Estimates for ideal, clean interfaces

At the ML-predicted r2SCAN+rVV10 level, a LaPt₂(110)/TmIn₃(110) stack shows a work of separation per unit area of 2.64 J/m².
At the ML-predicted r2SCAN+rVV10 level, a ZnSiO₃(100)/BeO(0001)B stack shows a work of separation per unit area of 2.09 J/m².
According to ML-predicted r2SCAN+rVV10, an Ac(110)/cubic TaN(100) stack has a work of separation per unit area of 1.51 J/m².
According to ML-predicted r2SCAN+rVV10, a SrZnO₂(001)/ε-GaSe(0001) stack has a work of separation per unit area of 0.44 J/m².
According to ML-predicted r2SCAN+rVV10, a MoSi₂(110)/ErMg(100) stack has a work of separation per unit area of 3.16 J/m².
According to ML-predicted r2SCAN+rVV10, a MnPd(101)/Ca₂Si(001) stack (remark: this method failed a lab check: work of separation) has a work of separation per unit area of 2.22 J/m².
At the ML-predicted r2SCAN+rVV10 level, P-3m1 Pr2O2Se(0001) on P4mm BaTiO3(100) shows a work of separation per unit area of 1.43 J/m².
According to ML-predicted r2SCAN+rVV10, a Ni₃S₂(10-11)/ErAs(100) stack has a work of separation per unit area of 1.78 J/m².